Machine-learning estimates, not calculations

Pm-3n V3Sb(111) on P3121 IrGe4(0001) by ML-estimated r²SCAN+rVV10 -> interface separation energy 3.8 J/m²
Fm-3m TiN(100) on F-43m NiMnSb(110) by ML-estimated r²SCAN+rVV10 -> interface separation energy 1.7 J/m²
α-W(100) on top of B2 YbIn(100) by ML-estimated r²SCAN+rVV10 -> interface separation energy 3.4 J/m²
hexagonal lead iodide (0001) on top of hexagonal cadmium sulfide (0001)A by ML-estimated r²SCAN+rVV10 -> interface separation energy 0.8 J/m²
titanium aluminide (101) on top of Ta-ended Ta2AlC(0001) by ML-estimated r²SCAN+rVV10 (remark: this method has passed no lab check, and failed one on pairs that react) -> work of interfacial separation per unit area 4.4 J/m²
hexagonal tungsten mononitride (10-10) on top of cubic titanium nickel tin (110) by ML-estimated r²SCAN+rVV10 (remark: this method failed a lab check: work of separation) -> interface separation energy 2.3 J/m²
Fm-3m HoTe(100) on R-3m HgIn(10-14) by ML-estimated r²SCAN+rVV10 -> interface separation energy 1.1 J/m²
Pm-3m TiTc(100) on R-3m KNdS2(10-14) by ML-estimated r²SCAN+rVV10 (remark: this method failed a lab check: work of separation) -> interface separation energy 1.7 J/m²
cubic ZrMo2(100) on top of TiAl3-type NbGa3(112) by ML-estimated r²SCAN+rVV10 -> interface separation energy 4.2 J/m²
orthorhombic IrGe(001) on top of hexagonal niobium nitride (10-10) by ML-estimated r²SCAN+rVV10 -> interface separation energy 1.9 J/m²
orthorhombic Te2SO7(010) on top of cubic silver bromide (100) by ML-estimated r²SCAN+rVV10 -> interface separation energy 0.2 J/m²
Mg(0001) on Na2O(110) (antifluorite structure) by ML-estimated r²SCAN+rVV10 (remark: this method failed a lab check: a work of adhesion's change between two substrates) -> work of interfacial separation per unit area 1 J/m²
tetragonal copper gallium sulfide (101) on top of cubic zinc selenide (110) by ML-estimated r²SCAN+rVV10 -> interface separation energy 0.6 J/m²
Fm-3m Ni(110) on R-3m SnSb2Te4(0001) by ML-estimated r²SCAN+rVV10 (remark: this method failed a lab check: work of separation) -> interface separation energy 2.2 J/m²
cubic ScPtSb(110) on top of cubic potassium chloride (110) by ML-estimated r²SCAN+rVV10 -> interface separation energy 0.8 J/m²
cubic zirconium dodecaboride (100) on top of monoclinic Nb2Se3(10-1) by ML-estimated r²SCAN+rVV10 -> interface separation energy 0.9 J/m²